Surrogate-model predictions for real and hypothetical materials (not calculations).

With ML-HSE06, we obtain for BaSr3Mg2Te2O12 (P2_1/c) a predicted bandgap energy of 4.52 eV.